Surrogate-model predictions

* bcc tungsten(110) with a L12 CuAu₃(100) overlayer: ML-estimated r²SCAN+rVV10 work of separation 4.1 J/m²
* P63/mmc Ti2GaC(0001) on Pm-3m TaIr3(111): ML-estimated r²SCAN+rVV10 work of separation 5.5 J/m²
* Cmcm SrSn(010) on P-3m1 Ta2C(10-10): ML-estimated r²SCAN+rVV10 work of separation 2.2 J/m²
* tetragonal Cr₅B₃(001) with a bcc molybdenum(100) overlayer: ML-estimated r²SCAN+rVV10 work of separation 5.6 J/m²
* palladium(111) on a lithium chloride (110) substrate: ML-estimated r²SCAN+rVV10 (remark: this method failed a lab check: a work of adhesion's change between two substrates) work of separation 0.7 J/m²
* sulvanite-type copper vanadium selenide (100) with a tetragonal zirconium silicon selenide (001) overlayer: ML-estimated r²SCAN+rVV10 (remark: this method failed a lab check: work of separation) work of separation 0.5 J/m²
* hexagonal Ti₂AlC(0001) with a rock-salt mercury polonide (100) overlayer: ML-estimated r²SCAN+rVV10 work of separation 3.4 J/m²
* trigonal CaIr₂P₂(10-10) with a tetragonal CuMnAs(100) overlayer: ML-estimated r²SCAN+rVV10 (remark: this method failed a lab check: work of separation) work of separation 1.9 J/m²
* P-3m1 TiTe2(0001) on Cmce BaB2Se6(001): ML-estimated r²SCAN+rVV10 (remark: this method failed a lab check: work of separation) work of separation 0.2 J/m²
* orthorhombic BaAg₂(011) with a tantalum nitride (10-10) (P-6m2) overlayer: ML-estimated r²SCAN+rVV10 work of separation 1.3 J/m²
* tetragonal dihafnium silicide (211) with a hexagonal ruthenium(10-11) overlayer: ML-estimated r²SCAN+rVV10 work of separation 5.2 J/m²
* Pnma ZrPtGe(101) on Immm Ti3B4(001): ML-estimated r²SCAN+rVV10 work of separation 3.1 J/m²
* orthorhombic tantalum(V) nitride (110) with a trigonal Ho₂O₂Se(0001) overlayer: ML-estimated r²SCAN+rVV10 work of separation 1.4 J/m²
* P-421c Pd4Se(110) on Fm-3m ScS(100): ML-estimated r²SCAN+rVV10 work of separation 2.7 J/m²
* cubic strontium oxide (100) with a tetragonal tribarium silicate (001) overlayer: ML-estimated r²SCAN+rVV10 work of separation 0.7 J/m²
* tetragonal copper gallium sulfide (110) with a cubic Co₂MnSi(211) overlayer: ML-estimated r²SCAN+rVV10 (remark: this method failed a lab check: work of separation) work of separation 1.7 J/m²
* cubic lithium sulfide (110) with a rhombohedral bismuth ferrite (11-20) overlayer: ML-estimated r²SCAN+rVV10 work of separation 1.5 J/m²
* rhombohedral RbTbSe₂(10-14) with a fcc gold(111) overlayer: ML-estimated r²SCAN+rVV10 (remark: this method failed a lab check: work of separation) work of separation 0.8 J/m²
* cubic gallium antimonide (100) with a hexagonal tantalum disulfide (0001) overlayer: ML-estimated r²SCAN+rVV10 (remark: this method failed a lab check: work of separation) work of separation 0.6 J/m²
* tetragonal tantalum dioxide (100) with a fcc aluminum(110) overlayer: ML-estimated r²SCAN+rVV10 work of separation 1.5 J/m²
* orthorhombic strontium zirconate (101) with an orthorhombic SRO(010) overlayer: ML-estimated r²SCAN+rVV10 (remark: this method failed a lab check: work of separation) work of separation 3.4 J/m²
* cubic barium telluride (100) with a cubic zirconium nitride (100) overlayer: ML-estimated r²SCAN+rVV10 (remark: this method failed a lab check: work of separation) work of separation 0.7 J/m²
* orthorhombic LiC(101) with a cubic zirconium nitride (100) overlayer: ML-estimated r²SCAN+rVV10 (remark: this method failed a lab check: work of separation) work of separation 1.3 J/m²
* fcc rhodium(111) with an orthorhombic zirconium digermanide (010) overlayer: ML-estimated r²SCAN+rVV10 work of separation 4.1 J/m²
* rhombohedral lanthanum aluminate (11-20) with an orthorhombic antimony trisulfide (101) overlayer: ML-estimated r²SCAN+rVV10 work of separation 0.5 J/m²
* Pnma HfSi(110) on F-43m AlSb(110): ML-estimated r²SCAN+rVV10 (remark: this method failed a lab check: work of separation) work of separation 1.4 J/m²
* cubic tantalum carbide (100) with a CrB-type tantalum monoboride (001) overlayer: ML-estimated r²SCAN+rVV10 work of separation 3.7 J/m²
* trigonal lithium hexafluorozirconate (10-11) with a D0a TaNi₃(001) overlayer: ML-estimated r²SCAN+rVV10 (remark: this method failed a lab check: work of separation) work of separation 0.4 J/m²
* PbFCl-type calcium hydride bromide (001) with a trigonal tin disulfide (0001) overlayer: ML-estimated r²SCAN+rVV10 work of separation 0.2 J/m²
* hexagonal niobium gallium carbide (0001) with an AlB2-type ThNi₂(0001) overlayer: ML-estimated r²SCAN+rVV10 work of separation 5 J/m²
* CsCl-type LiTl(111) with a rhombohedral PdCoO₂(01-15) overlayer: ML-estimated r²SCAN+rVV10 work of separation 2.6 J/m²
* β-Mn-type Mo₃Al₂C(100) with a cubic zirconium nitride (100) overlayer: ML-estimated r²SCAN+rVV10 work of separation 2.8 J/m²